Pt₃FeNb₂ (space group P-6, hexagonal) / ML-r2SCAN / bulk resistivity × electron mean free path: 16 ×10⁻¹⁶ Ω m²
BaCa2Ni2 (space group I4/mmm) / ML-r2SCAN / bulk resistivity × electron mean free path: 33 ×10⁻¹⁶ Ω m²
Zn5Ir7 (space group C2/m) / ML-r2SCAN / bulk resistivity × electron mean free path: 15 ×10⁻¹⁶ Ω m²
La3Ag2Au (space group P4/mmm) / ML-r2SCAN / bulk resistivity × electron mean free path: 13 ×10⁻¹⁶ Ω m²
ZnFe₇ (space group R-3m, rhombohedral) / ML-r2SCAN / bulk resistivity × electron mean free path: 10 ×10⁻¹⁶ Ω m²
Ni3Pd4Zn (space group C2/m) / ML-r2SCAN / bulk resistivity × electron mean free path: 11 ×10⁻¹⁶ Ω m²
Au₆Sc₅ (space group Cmmm, orthorhombic) / ML-r2SCAN / bulk resistivity × electron mean free path: 17 ×10⁻¹⁶ Ω m²
ZrCuBi₂S₅ (space group Cmc2₁, orthorhombic) / ML-r2SCAN+rVV10 / bulk resistivity × electron mean free path: 45 ×10⁻¹⁶ Ω m²
InMg₉La₂₁Te₇N (space group Pm-3m, cubic) / ML-r2SCAN+rVV10 / bulk resistivity × electron mean free path: 33 ×10⁻¹⁶ Ω m²
TaV₅ (space group Cmmm, orthorhombic) / ML-r2SCAN / bulk resistivity × electron mean free path: 7 ×10⁻¹⁶ Ω m²
In₄Au₃RhBa₂ (space group P-4m2, tetragonal) / ML-r2SCAN / bulk resistivity × electron mean free path: 17 ×10⁻¹⁶ Ω m²
Ga₂Pt₂Ti (space group Pmmn, orthorhombic) / ML-r2SCAN / bulk resistivity × electron mean free path: 18 ×10⁻¹⁶ Ω m²